KLiZn2As2 in P-3m1
functional: ML-r2SCAN+rVV10
G: 32.3 GPa

Ce9Ti4Bi3Te2 in Cmcm
functional: ML-DFT (PBEsol)
G: 30.4 GPa

Th3SiC in Cmcm
functional: ML-r2SCAN, quasi-harmonic to first order
αV/3 at 300 K (r2SCAN): 7.4 10⁻⁶/K

C17H9ClSe3 in R3m
functional: ML-r2SCAN+rVV10
CBM effective mass: 3.6 m₀